{"compound": "strontium gallate", "space_group": "No. 62", "method": "ML-HSE06, on the structure from r2SCAN", "electronic contribution to the relative permittivity at the HSE06 level": 3.8}